At the ML-r2SCAN level, Ba1 Ca2 Ge3 Ir4 (P-4m2) shows an imaginary permittivity ε″ at 633 nm of 17.9.

According to ML-r2SCAN, O2 Si2 Zr5 (Cmce) has a C11 of 250 GPa.

At the ML-r2SCAN level, Gd2 Hf1 Mg1 O6 (R3) shows an electron density-of-states effective mass of 21.1 m_0.

According to ML-r²SCAN+rVV10, Be1 O3 Rb1 Y1 (Cmcm) has a splitting of the top two valence bands of 0.012 eV.